Q: What does ML-r2SCAN with HSE06 band edges give for the Mgᵢ defect in ordered MgSe₀.₂Te₀.₈ [#139] (in the growth limit that most favours this defect) (remark: further charges may be stable)?
A: The formation energy with the Fermi level at midgap is 0.7 eV.

Q: What does ML-r2SCAN with HSE06 band edges give for the Li_Zn defect in ZnO [#216] (in the growth limit that most favours this defect) (remark: further charges may be stable)?
A: The formation energy with the Fermi level at midgap is 0.8 eV.

Task: estimate the ML model of the study of a defect (r2SCAN, against HSE06's band edges) result for the Hᵢ defect in arsenopyrite-type IrN₂ (remark: further charges may be stable).
Answer: mid-gap defect formation energy in the most favourable chemical-potential limit 2.8 eV

Q: What does ML-r2SCAN+rVV10 with HSE06 band edges give for Pr on Cu's site in La2CuGaS5 [Cmc21] (in the growth that favours it most) (remark: further charges may be stable)?
A: The formation energy with the Fermi level at midgap is 1.8 eV.

Q: What does ML-r2SCAN with HSE06 band edges give for the Pbᵢ defect in PbSbF₇ [#4] (in the growth limit that most favours this defect) (remark: further charges may be stable)?
A: The formation energy with the Fermi level at midgap is 1.0 eV.

Q: What does ML-r2SCAN+rVV10 with HSE06 band edges give for the Li_Mg defect in CsScMgTe₃ [#63] (in the growth limit that most favours this defect) (remark: further charges may be stable)?
A: The formation energy with the Fermi level at midgap is -0.2 eV.

Q: What does ML-r2SCAN+rVV10 with HSE06 band edges give for the Nᵢ defect in CeNBr [#166] (in the growth limit that most favours this defect) (remark: further charges may be stable)?
A: The formation energy with the Fermi level at midgap is 3.1 eV.

Q: What does ML-r2SCAN with HSE06 band edges give for the Al_C defect in α-Mg₂C₃ (in the growth limit that most favours this defect) (remark: further charges may be stable)?
A: The formation energy with the Fermi level at midgap is 4.1 eV.